# A fitted model's guesses for real and hypothetical materials

amorphous Bi64Ta19Hf17 oxide by ML-r²SCAN (remark: a learned potential made the glass) => static relative permittivity ε<sub>r</sub> 26
amorphous N59Si31C10 at 2.818 g/cm³ by ML-r²SCAN (remark: a learned potential made the glass) => static relative permittivity ε<sub>r</sub> 8
a-Sb<sub>38</sub>As<sub>17</sub>Se<sub>45</sub> by ML-r²SCAN (remark: a learned potential made the glass) => static relative permittivity ε<sub>r</sub> 26
a-Si<sub>32</sub>Sb<sub>10</sub>Se<sub>58</sub> by ML-r²SCAN (remark: a learned potential made the glass) => static relative permittivity ε<sub>r</sub> 8
amorphous Zr78Ba10Ta7Al5 oxide by ML-r²SCAN (remark: a learned potential made the glass) => static relative permittivity ε<sub>r</sub> 21
amorphous 60.7SiO<sub>2</sub>–27SrO–7.3Al<sub>2</sub>O<sub>3</sub>–5.1Ta<sub>2</sub>O<sub>5</sub> (mol%) by ML-r²SCAN (remark: a learned potential made the glass) => static relative permittivity ε<sub>r</sub> 8
amorphous Ta54Hf32Mg14 oxide by ML-r²SCAN (remark: a learned potential made the glass) => static relative permittivity ε<sub>r</sub> 18
amorphous 61.3La<sub>2</sub>O<sub>3</sub>–38.7TiO<sub>2</sub> (mol%) by ML-r²SCAN (remark: a learned potential made the glass) => static relative permittivity ε<sub>r</sub> 25
a-Si<sub>0.51</sub>Y<sub>0.37</sub>Al<sub>0.12</sub>O<sub>0.556</sub>N<sub>0.8</sub> by ML-r²SCAN (remark: a learned potential made the glass) => static relative permittivity ε<sub>r</sub> 13
amorphous Al96Hf4 oxynitride with 50% N by ML-r²SCAN (remark: a learned potential made the glass) => static relative permittivity ε<sub>r</sub> 10
amorphous 49.2HfO<sub>2</sub>–23ZrO<sub>2</sub>–18.6TiO<sub>2</sub>–9.3La<sub>2</sub>O<sub>3</sub> (mol%) by ML-r²SCAN (remark: a learned potential made the glass) => static relative permittivity ε<sub>r</sub> 22
amorphous 56.2Al<sub>2</sub>O<sub>3</sub>–43.8SrO (mol%) by ML-r²SCAN (remark: a learned potential made the glass) => static relative permittivity ε<sub>r</sub> 9
amorphous Ti59P34Zr7 oxynitride with 50% N by ML-r²SCAN (remark: a learned potential made the glass) => static relative permittivity ε<sub>r</sub> 22
amorphous Ti59Al41 oxide by ML-r²SCAN (remark: a learned potential made the glass) => static relative permittivity ε<sub>r</sub> 20
amorphous Ta64Zn30Zr6 oxide by ML-r²SCAN (remark: a learned potential made the glass) => static relative permittivity ε<sub>r</sub> 18
amorphous Pb77Ge23 oxide by ML-r²SCAN (remark: a learned potential made the glass) => static relative permittivity ε<sub>r</sub> 18
amorphous 59.2SnO<sub>2</sub>–21.1La<sub>2</sub>O<sub>3</sub>–19.7Ga<sub>2</sub>O<sub>3</sub> (mol%) by ML-r²SCAN (remark: a learned potential made the glass) => static relative permittivity ε<sub>r</sub> 17
a-Hf<sub>0.76</sub>Zr<sub>0.24</sub>O<sub>0.8</sub>N<sub>0.8</sub> by ML-r²SCAN (remark: a learned potential made the glass) => static relative permittivity ε<sub>r</sub> 26
amorphous Sn71La22In7 oxide by ML-r²SCAN (remark: a learned potential made the glass) => static relative permittivity ε<sub>r</sub> 16
a-Si<sub>86</sub>Ir<sub>14</sub> (density 2.543 g/cm³) by ML-r²SCAN (remark: a learned potential made the glass) => static relative permittivity ε<sub>r</sub> 19
amorphous 85Y<sub>2</sub>O<sub>3</sub>–15Al<sub>2</sub>O<sub>3</sub> (mol%) by ML-r²SCAN (remark: a learned potential made the glass) => static relative permittivity ε<sub>r</sub> 17
amorphous La49K40Hf11 oxide by ML-r²SCAN (remark: a learned potential made the glass) => static relative permittivity ε<sub>r</sub> 18
a-Ge<sub>39</sub>In<sub>16</sub>S<sub>37</sub>Te<sub>8</sub> by ML-r²SCAN (remark: a learned potential made the glass) => static relative permittivity ε<sub>r</sub> 26
amorphous 60.4SiO<sub>2</sub>–14.8La<sub>2</sub>O<sub>3</sub>–21.3HfO<sub>2</sub>–3.6P<sub>2</sub>O<sub>5</sub> (mol%) by ML-r²SCAN (remark: a learned potential made the glass) => static relative permittivity ε<sub>r</sub> 10